Note: every value here is a machine-learned estimate of the named method's result; none was calculated or measured. Some random noise has been added.

For the overall cluster binding energy (all species neutral, positive when more stable than the fully separated parts) for the CB2V cluster in germanium, the ML-predicted HSE06 value is 0.5 eV.
Modelling the W_Ge substitutional defect as a nearest neighbour of an interstitial vanadium atom in SiGe, ordered as zinc blende (the real alloy is random) (remark: all defects neutral) with ML-predicted HSE06, one finds that the pair binding energy is about 2.2 eV.
Modelling substitutional Se on the As site with one Ag atom in place of a host Ga atom as its nearest neighbour in zinc-blende GaAs with ML-predicted HSE06, one finds that the pair binding energy (energy of the isolated neutral defects minus that of the neutral pair) is 1.72 eV.
ML-predicted HSE06 predicts the neutral binding energy (referenced to the two isolated neutral defects, positive if pairing is favoured) for Si substituting for S and the Au interstitial on neighbouring sites in bulk 2H-WS2 to be 1.8 eV.
The ML-predicted HSE06 data give the stepwise interstitial binding energy for an extra F atom between lattice sites attached to a complex of one vacancy and one N on adjoining lattice sites in Si (remark: all defects neutral) as 2.80 eV.
Density functional theory with ML-predicted HSE06 puts the pair binding energy for an extra B atom between lattice sites taken up by a vacant O site in monoclinic HfO2 (remark: all defects neutral) at about 0.9 eV.
Turning to Ta(110) deposited over O at 8.9 atoms per nm² on TiAl-ended antiperovskite-type Ti3AlN(001) (remark: this method has passed no lab check, and failed one on pairs that react), the ML-predicted r2SCAN+rVV10 relaxed film-substrate work of separation amounts to 2.4 J/m².
For an interface holding S at 5.3 atoms per nm² between TiN(001) and ThO2(111) (fluorite structure) (remark: this method failed a lab check: a work of adhesion's change between two substrates), ML-predicted r2SCAN+rVV10 gives the relaxed work of separation (impurity left on the energetically preferred surface) as about 0.5 J/m2.
In this work, the interstitial trapping energy for the complex formed when an extra S atom between lattice sites joins a cluster of three Si substituted next to a vacancy in Ge (Fd-3m) (remark: all defects neutral) at the ML-predicted HSE06 level is 3.6 eV.
For the Mo interstitial trapped by a vacancy whose nearest neighbours include two In in silicon, we find the ML-predicted HSE06 trapping energy (energy released when the neutral cluster binds one more neutral interstitial) to be 2.1 eV.
For a system consisting of the defect in Ge (Fd-3m) made by adding an extra Pt atom between lattice sites to a vacancy with two Al on neighbouring lattice sites, the ML-predicted HSE06 interstitial detachment energy (cost of moving the added interstitial far from the cluster, all species neutral) is about 4.08 eV.
ML-predicted r2SCAN interfacial segregation energy for an interface between RhGa and Si(001) containing Ni at an interstitial site (remark: an idealized interface): -1.55 eV.
Result for the Rh2Ge (Co2Si type)/Ge(111) heterointerface hosting interstitial Ni (remark: an idealized interface), ML-predicted r2SCAN level, segregation energy (energy change on moving the dopant from inside the semiconductor to its most stable interface site): -1.3 eV.
For the work of separation (relaxed, with the impurity staying on whichever surface gives the lower energy) of HfO2(111) (baddeleyite structure) coated with TiN(001), with a sheet density of 1.2e15 O atoms per cm² at the boundary (remark: not checked against measurements), ML-predicted r2SCAN yields about 0.63 J/m².
Turning to the Na_i defect where Ca5Ge3 meets Si(110) (remark: an idealized interface), the ML-predicted r2SCAN segregation energy per dopant atom amounts to -1.2 eV.
Evaluating the binding energy (cost of moving the two defects far apart, all species neutral) for SiGe containing the Pt_Ge substitutional defect and substitutional Se on the Ge site as nearest neighbours with ML-predicted HSE06 gives about 1.5 eV.
Our ML-predicted HSE06 estimate of the pairing energy (isolated neutral defects minus neutral pair, positive if bound) for a complex of B at an interstitial site and the N-on-Si substitution at nearest-neighbour separation in SiGe (F-43m) is 4.0 eV.
